Estimated by a model fitted to DFT

Q: What does ML-estimated r2SCAN+rVV10 give for TiO2(100) [P42/mnm] covered by rhombohedral Y2C(10-14) (remark: this method failed a lab check: work of separation)?
A: The work of separation is 1.9 J/m².

Task: estimate the ML-estimated r2SCAN+rVV10 result for fcc Th(100) covered by fcc Rh(100).
Answer: work of separation 5 J/m²

Task: estimate the ML-estimated r2SCAN+rVV10 result for tetragonal FeF2(001) covered by orthorhombic CuTe(001) (remark: this method failed a lab check: work of separation).
Answer: work of separation 0.4 J/m²

Task: estimate the ML-estimated r2SCAN+rVV10 result for orthorhombic Y3TaO7(100) covered by monoclinic Hf2Te(100) (remark: this method failed a lab check: work of separation).
Answer: work of separation 1.8 J/m²

Task: estimate the ML-estimated r2SCAN+rVV10 result for hexagonal Zr(10-10) covered by trigonal Ta2C(0001).
Answer: work of separation 4.8 J/m²

Task: estimate the ML-estimated r2SCAN+rVV10 result for P-62m TaN(10-10) on P63/mmc Pt2B(10-10).
Answer: work of separation 4.3 J/m²

Q: What does ML-estimated r2SCAN+rVV10 give for rhombohedral Sb(01-15) covered by fcc Ni(100)?
A: The work of separation is 2.3 J/m².

Task: estimate the ML-estimated r2SCAN+rVV10 result for rock-salt InTe(111) covered by L12 ScRh3(100).
Answer: work of separation 2.6 J/m²

Task: estimate the ML-estimated r2SCAN+rVV10 result for tetragonal Mn2Au(110) covered by hexagonal ScTe(10-10).
Answer: work of separation 0.9 J/m²

Task: estimate the ML-estimated r2SCAN+rVV10 result for the interface between In(101) and Sc-terminated ScB2(11−21) (remark: this method has passed no lab check, and failed one on pairs that react).
Answer: work of separation 1.8 J/m²

Q: What does ML-estimated r2SCAN+rVV10 give for hexagonal Pd2Si(11-21) covered by AlB2-type YbSi2(11-21)?
A: The work of separation is 2.3 J/m².

Q: What does ML-estimated r2SCAN+rVV10 give for I-4 ZnIn2Te4(100) on I-42d AgInS2(101)?
A: The work of separation is 0.5 J/m².

Task: estimate the ML-estimated r2SCAN+rVV10 result for cubic TiC(100) covered by tetragonal CoPt(101).
Answer: work of separation 2.7 J/m²

Task: estimate the ML-estimated r2SCAN+rVV10 result for cubic Ba2MgWO6(110) covered by rhombohedral NaYS2(10-14).
Answer: work of separation 1 J/m²

Task: estimate the ML-estimated r2SCAN+rVV10 result for SiO2(001) [I-42d] covered by trigonal Ac2O3(0001).
Answer: work of separation 2 J/m²

Task: estimate the ML-estimated r2SCAN+rVV10 result for cubic Rb2O(111) covered by monoclinic MoO2(10-1) (remark: this method failed a lab check: work of separation).
Answer: work of separation 0.8 J/m²

Task: estimate the ML-estimated r2SCAN+rVV10 result for hexagonal WC(10-10) covered by tetragonal Mn2Au(110).
Answer: work of separation 3.6 J/m²

Q: What does ML-estimated r2SCAN+rVV10 give for P42/mnm CoGa3(001) on Pm-3m Cu3Au(100)?
A: The work of separation is 3.3 J/m².

Q: What does ML-estimated r2SCAN+rVV10 give for tetragonal CsAuCl3(001) covered by orthorhombic MgSiN2(010)?
A: The work of separation is 0.4 J/m².

Q: What does ML-estimated r2SCAN+rVV10 give for orthorhombic BaGeO3(001) covered by rhombohedral La4Ti3O12(01-12)?
A: The work of separation is 1.1 J/m².

Task: estimate the ML-estimated r2SCAN+rVV10 result for rhombohedral RbLuO2(0001) covered by orthorhombic SiS2(010).
Answer: work of separation 0.2 J/m²

Task: estimate the ML-estimated r2SCAN+rVV10 result for bcc W(111) covered by marcasite-type CuSe2(010).
Answer: work of separation 3.6 J/m²

Q: What does ML-estimated r2SCAN+rVV10 give for Pna21 BeSiN2(010) on F-43m GaN(110)?
A: The work of separation is 2 J/m².

Q: What does ML-estimated r2SCAN+rVV10 give for C2/m TaSb2(001) on Fd-3m YRh2(100)?
A: The work of separation is 3.5 J/m².

Q: What does ML-estimated r2SCAN+rVV10 give for antiperovskite Ti3AlN(100) covered by rock-salt LaBi(100)?
A: The work of separation is 1.4 J/m².

Task: estimate the ML-estimated r2SCAN+rVV10 result for Fd-3m Ge(111) on Fm-3m TbN(100).
Answer: work of separation 1.3 J/m²

Task: estimate the ML-estimated r2SCAN+rVV10 result for fcc Cu(100) covered by orthorhombic W2C(101).
Answer: work of separation 3.6 J/m²

Task: estimate the ML-estimated r2SCAN+rVV10 result for trigonal SrMg2As2(0001) covered by fcc Ni(111) (remark: this method failed a lab check: work of separation).
Answer: work of separation 1.7 J/m²

Q: What does ML-estimated r2SCAN+rVV10 give for Pnma NiGe(101) on P6/mmm YCu5(11-21)?
A: The work of separation is 2.9 J/m².

Task: estimate the ML-estimated r2SCAN+rVV10 result for Im-3m Ta(100) on P63/m Nb3S4(10-10).
Answer: work of separation 3 J/m²

Q: What does ML-estimated r2SCAN+rVV10 give for the interface between Li(110) and YVO4(100) (remark: this method failed a lab check: a work of adhesion's change between two substrates)?
A: The work of separation is 1.2 J/m².

Q: What does ML-estimated r2SCAN+rVV10 give for cubic Cs2PtCl6(100) covered by cubic RuGe(100)?
A: The work of separation is 0.4 J/m².